Approximate values from a learned model for known or invented materials (not calculations).

1. (131)-oriented Pd6Zn5Sb surface (space group Cmmm): ML-DFT-r2SCAN DFT-r2SCAN NH2 adsorption energy 0.1 eV
2. Hf2Fe2In (space group I4/mmm), (110) surface: ML-RPBE RPBE-calculated oxygen adsorption energy ΔE_O* -2.1 eV
3. (110)-oriented MgCo3Nb2 surface (space group P4/mmm): ML-DFT-r2SCAN DFT-r2SCAN COOH adsorption energy -2.4 eV
4. (101)-oriented La2YAs2 surface (space group P4/mbm): ML-DFT-r2SCAN adsorption energy E_ads of H at the r2SCAN level -1.1 eV
5. (010)-oriented Ca2WRu3 surface (space group Cmmm): ML-RPBE RPBE-calculated carbon adsorption energy ΔE_C* 2.0 eV
6. (102)-oriented AgMg2InTe4 surface (space group I-42m): an ML model of the study of adsorption in HSE06 (starting from r2SCAN+rVV10's structures) HSE06 ΔE_ads(O) 1.2 eV
7. dinickel boride (Ni2B) (space group C2/m), (112) surface: ML-RPBE RPBE-calculated sulfur adsorption energy ΔE_S* -1.5 eV
8. (001)-oriented Ag6RhAu3 surface (space group P21/c): an ML model of the study of adsorption in HSE06 (starting from r2SCAN's structures) energy of adsorption of OH from the Heyd–Scuseria–Ernzerhof (HSE06) functional 1.0 eV
9. (101)-oriented Nd6Sc4TiBi3N11 surface (space group I4/mmm): ML-DFT-r2SCAN adsorption energy E_ads of O at the r2SCAN level -1.3 eV
10. (111)-oriented Cs2NaAu2 surface (space group C2/c): an ML model of the study of adsorption in HSE06+D4 (starting from r2SCAN's structures) energy of adsorption of CO from the D4-corrected HSE06 hybrid functional -0.7 eV
11. ScB2C2 (space group P4/mbm), (111) surface: an ML model of the study of adsorption in HSE06+D4 (starting from r2SCAN's structures) E_ads(N) from HSE06+D4 -1.2 eV
12. (301)-oriented Y8Pu3MgZn6Cu2 surface (space group Pmma): ML-RPBE RPBE-calculated hydrogen adsorption energy ΔE_H* -0.8 eV
13. (001)-oriented KCaBO3 surface (space group C2/m): an ML model of the study of adsorption in HSE06+D4 (starting from r2SCAN's structures) energy of adsorption of H2O from the D4-corrected HSE06 hybrid functional -0.7 eV
14. (01-12)-oriented MgIr2Zn6 surface (space group R-3m): an ML model of the study of adsorption in HSE06+D4 (starting from r2SCAN's structures) energy of adsorption of CO from the D4-corrected HSE06 hybrid functional -1.8 eV
15. Fe3PtGe2 (space group P6/mmm), (10-11) surface: ML-RPBE CO adsorption energy using the revised PBE functional of Hammer, Hansen and Nørskov -1.4 eV
16. (001)-oriented FeBPSe surface (space group P-42m): ML-RPBE RPBE-calculated nitrogen adsorption energy ΔE_N* 1.0 eV
17. (301)-oriented Ru2WO6 surface (space group P-421m): ML-RPBE RPBE-calculated hydrogen adsorption energy ΔE_H* -0.8 eV
18. (110)-oriented Ho2ScGe2 surface (space group P4/mbm): ML-DFT-r2SCAN adsorption energy E_ads of O at the r2SCAN level -3.7 eV
19. (11-1)-oriented Rh6PtSn surface (space group C2/m): ML-DFT-r2SCAN DFT-r2SCAN CH3 adsorption energy 0.4 eV
20. (041)-oriented Nb2AuB3 surface (space group Cmcm): ML-RPBE RPBE-calculated carbon adsorption energy ΔE_C* 1.9 eV
21. Ba2Ag7In (space group P-4m2), (001) surface: an ML model of the study of adsorption in HSE06 (starting from r2SCAN's structures) HSE06 ΔE_ads(H) -0.1 eV
22. (210)-oriented Hg2P surface (space group Pnma): ML-RPBE RPBE-calculated nitrogen adsorption energy ΔE_N* 1.2 eV
23. (110)-oriented TiRh2Pt surface (space group P4/mmm): ML-BEEF-vdW, on RPBE's structures S adsorption energy (BEEF-vdW) -2.5 eV
24. (100)-oriented Y3CoSi3 surface (space group C2): an ML model of the study of adsorption in HSE06+D4 (starting from r2SCAN's structures) energy of adsorption of OH from the D4-corrected HSE06 hybrid functional -2.2 eV
25. (111)-oriented VFe20Al2B6 surface (space group Fm-3m): ML-RPBE OH adsorption energy using the revised PBE functional of Hammer, Hansen and Nørskov -0.8 eV
26. trinickel aluminide (Ni3Al) (space group Fm-3m), (100) surface: ML-RPBE RPBE-calculated oxygen adsorption energy ΔE_O* -0.2 eV
27. CoGa5(BiSe3)6 (space group P-1), (001) surface: an ML model of the study of adsorption in HSE06 (starting from r2SCAN's structures) energy of adsorption of NH3 from the Heyd–Scuseria–Ernzerhof (HSE06) functional -0.7 eV
28. Ta3Se4 (space group P63/m), (11-20) surface: ML-DFT-r2SCAN adsorption energy E_ads of H at the r2SCAN level -0.9 eV
29. (301)-oriented Pd5Mg4 surface (space group I4/mmm): ML-RPBE RPBE-calculated hydrogen adsorption energy ΔE_H* -0.4 eV
30. (110)-oriented Zr9Ti3Si6Ge2 surface (space group Cmcm): an ML model of the study of adsorption in HSE06+D4 (starting from r2SCAN+rVV10's structures) E_ads(S) from HSE06+D4 -3.6 eV
31. Mo3CoB3 (space group Cmcm), (130) surface: an ML model of the study of adsorption in HSE06 (starting from r2SCAN's structures) HSE06 ΔE_ads(H) -1.1 eV
32. LiMnUSe4 (space group Imma), (011) surface: ML-RPBE RPBE-calculated nitrogen adsorption energy ΔE_N* 1.0 eV